Estimates for ideal, clean interfaces

ML-predicted r²SCAN+rVV10 run on Fd-3m LiGa(111) on C2/m NbSb2(20-1) finished: work of separation = 1.05 J m⁻²
ML-predicted r²SCAN+rVV10 run on body-centered cubic W(110)/MnIr(110) junction finished: work of separation = 5.2 J m⁻²
ML-predicted r²SCAN+rVV10 run on PtGe(101)/hexagonal MoTe2(0001) junction (remark: this method failed a lab check: work of separation) finished: work of separation = 0.71 J m⁻²
ML-predicted r²SCAN+rVV10 run on Pm-3m NdCd(110) on R-3m RbNdS2(10-14) (remark: this method failed a lab check: work of separation) finished: work of separation = 0.81 J m⁻²
ML-predicted r²SCAN+rVV10 run on Fe(100)/rhombohedral Ga2O3(01-12) junction (remark: this method failed a lab check: work of separation) finished: work of separation = 1.89 J m⁻²
ML-predicted r²SCAN+rVV10 run on Mo3Si(110)/ZrGe(001) junction finished: work of separation = 3.78 J m⁻²
ML-predicted r²SCAN+rVV10 run on Fm-3m Ir(100) on C2/m AlNbO4(20-1) (remark: this method failed a lab check: work of separation) finished: work of separation = 1.01 J m⁻²
ML-predicted r²SCAN+rVV10 run on NbAs(103)/TeO2(110) junction (remark: this method failed a lab check: work of separation) finished: work of separation = 0.91 J m⁻²
ML-predicted r²SCAN+rVV10 run on Pt3Sn(111)/PdCoO2(01−12) (delafossite type) (remark: this method has passed no lab check, and failed one on pairs that react) finished: work of separation = 1.85 J m⁻²
ML-predicted r²SCAN+rVV10 run on PdHg(101)/BaAgSb(10-10) junction (remark: this method failed a lab check: work of separation) finished: work of separation = 1.08 J m⁻²
ML-predicted r²SCAN+rVV10 run on NdHg(100)/PtAs2(100) junction (remark: this method failed a lab check: work of separation) finished: work of separation = 2.86 J m⁻²
ML-predicted r²SCAN+rVV10 run on Pm-3m YbIn(110) on I4/mmm Y2BiO2(103) finished: work of separation = 1.33 J m⁻²
ML-predicted r²SCAN+rVV10 run on Cr3C2(001)/Cr5B3(101) junction finished: work of separation = 5.68 J m⁻²
ML-predicted r²SCAN+rVV10 run on Ti(10-10)/YMg(110) junction finished: work of separation = 2.71 J m⁻²
ML-predicted r²SCAN+rVV10 run on Cu(001)/LaGaO3(100) (orthorhombic perovskite type) (remark: this method failed a lab check: a work of adhesion's change between two substrates) finished: work of separation = 1.26 J m⁻²
ML-predicted r²SCAN+rVV10 run on Pnma Co2Si(101) on P-3m1 Ge2Sb2Te5(0001) (remark: this method failed a lab check: work of separation) finished: work of separation = 1.71 J m⁻²